## orthorhombic Cs3CoO3(O2) (Pnma, No. 62)
ML-HSE06 hybrid DFT results
estimated bandgap: 2.77 eV

## tetragonal CuAl3Sb2Se2 (P-4m2, No. 115)
ML-GW (G₀W₀@r2SCAN) results
estimated bandgap: 1.35 eV

## triclinic K4B2O3(O2)2 (P-1, No. 2)
ML-HSE06 hybrid DFT results
estimated bandgap: 5.23 eV

## monoclinic LuSb7V24O72 (C2, No. 5)
ML-HSE06 hybrid DFT results
estimated bandgap: 3.12 eV

## monoclinic CsRbHgBr4 (P21/m, No. 11)
ML-HSE06 hybrid DFT results
estimated bandgap: 3.41 eV

## orthorhombic K2Cd3(P2O7)2 (Fddd, No. 70)
ML-HSE06 hybrid DFT results
estimated bandgap: 5.19 eV

## monoclinic Sr2YRe2PO10 (P21/c, No. 14)
ML-HSE06 hybrid DFT results
estimated bandgap: 2.04 eV

## tetragonal C9H7FeO4 (P42mc, No. 105)
ML-HSE06 hybrid DFT results
estimated bandgap: 3.42 eV

## orthorhombic Sc6Sn2Te5Se7 (Pmmn, No. 59)
ML-HSE06 hybrid DFT results
estimated bandgap: 0.39 eV

## monoclinic AuCu3BeSi2SeS6 (Cc, No. 9)
ML-HSE06 hybrid DFT results
estimated bandgap: 2.50 eV

## orthorhombic Ca2LaCu2GaO7 (Ima2, No. 46)
ML-HSE06 hybrid DFT results
estimated bandgap: 2.77 eV

## monoclinic Fr2Mn3O8 (C2/m, No. 12)
ML-HSE06 hybrid DFT results
estimated bandgap: 0.13 eV

## Ga3UTi2N6 (C2/m)
ML-HSE06 hybrid DFT results
estimated bandgap: 0.14 eV

## Cu9Cd3SrSb3Ta12O (R3)
ML-HSE06 hybrid DFT results
estimated bandgap: 0.00 eV

## orthorhombic Ba3Ca4Sn4 (Immm, No. 71)
ML-GW (G₀W₀@r2SCAN) results
estimated bandgap: 0.52 eV

## hexagonal DyYV6ZnSn7 (P6/mmm, No. 191)
ML-HSE06 hybrid DFT results
remark: 4f levels left out
estimated bandgap: 0.00 eV

## Ra2HoMnAlCuO5 (P23)
ML-HSE06 hybrid DFT results
remark: 4f levels left out
estimated bandgap: 2.46 eV

## trigonal CsTh2As2Sb (P-3m1, No. 164)
ML-G0W0 with spin-orbit coupling results
estimated bandgap: 0.75 eV

## TlZrTe2F (P21/m)
ML-HSE06 hybrid DFT results
estimated bandgap: 0.66 eV

## tetragonal Cs2CaH4 (I4/mmm, No. 139)
an ML model of an optimally tuned hybrid with spin-orbit coupling results
estimated bandgap: 5.47 eV

## orthorhombic Sm3InC3 (Pmma, No. 51)
ML-HSE06 hybrid DFT results
remark: 4f levels left out
estimated bandgap: 0.00 eV

## triclinic Li2CoSnSe2S2 (P-1, No. 2)
ML-HSE06 hybrid DFT results
estimated bandgap: 2.48 eV

## triclinic LiUO2(AsO4) (P-1, No. 2)
ML-HSE06 hybrid DFT results
estimated bandgap: 4.51 eV

## triclinic AsY2ScP4 (P-1, No. 2)
ML-HSE06 hybrid DFT results
estimated bandgap: 0.12 eV